Machine-learning estimates, not calculations

Task: estimate the estimated HSE06 result for Be on In's site next to P on In's site in bixbyite In2O3 (space group Ia-3).
Answer: E_bind (positive if bound) for Be_In[+1] + P_In[+2] -> (Be_In-P_In)[+3] 0.62 eV

Task: estimate the estimated HSE06 result for B on the Ca site adjacent to an interstitial Be atom in CaF2 (calcium difluoride) (space group Fm-3m).
Answer: E_bind (positive if bound) for B_Ca[+1] + Be_i[0] -> (B_Ca-Be_i)[+1] 2.86 eV

Task: estimate the estimated HSE06 result for Sc on the Al site adjacent to Si on the Al site in theta-aluminum(III) oxide.
Answer: E_bind (positive if bound) for Sc_Al[0] + Si_Al[+1] -> (Sc_Al-Si_Al)[+1] 0.08 eV

Q: What does ML-estimated HSE06 give for Ga on O's site next to S on O's site in HfSiO4 (space group I41/amd)?
A: The E_bind (positive if bound) for Ga_O[0] + S_O[0] -> (Ga_O-S_O)[0] is 1.16 eV.

Q: What does surrogate HSE06 give for a substitutional N dopant adjacent to an interstitial Fe atom in Si (elemental silicon)?
A: The E_bind (positive if bound) for N_Si[0] + Fe_i[+1] -> (N_Si-Fe_i)[+1] is 1.02 eV.

Q: What does estimated HSE06 give for a vacancy of Ga next to a vacancy of Ga in wurtzite GaN (space group P63mc)?
A: The E_bind (positive if bound) for V_Ga[0] + V_Ga[+1] -> (V_Ga-V_Ga)[+1] is 1 eV.

Q: What does surrogate HSE06 give for Nb on the In site adjacent to O on the P site in InP (indium monophosphide)?
A: The E_bind (positive if bound) for Fermi energy at the valence band edge is -0.49 eV.

Q: What does estimated HSE06 give for F on the Sb site adjacent to an interstitial O atom in GaSb (gallium(III) antimonide)?
A: The E_bind (positive if bound) for F_Sb[+2] + O_i[0] -> (F_Sb-O_i)[+2] is 0.74 eV.

Task: estimate the ML-HSE06 result for As on the Ge site adjacent to an interstitial Cr atom in zinc-blende Si0.5Ge0.5 (compositionally ordered alloy) (remark: shallow levels aren't counted).
Answer: (+1/+2) double donor level above the valence band 0.37 eV

Task: estimate the ML-HSE06 result for Te on the O site adjacent to the O vacancy in HfO2 (hafnium(IV) oxide) (space group Pca21).
Answer: E_bind (positive if bound) for neutral defects 0.91 eV

Task: estimate the ML-estimated HSE06 result for C on the Zr site adjacent to Ge on the Zr site in m-zirconium(IV) oxide.
Answer: E_bind (positive if bound) for neutral defects 0.79 eV

Q: What does estimated HSE06 give for interstitial Zr (Zr_i) diffusion in rhombohedral yttrium oxide fluoride (q=+2)?
A: The migration barrier is 1.98 eV.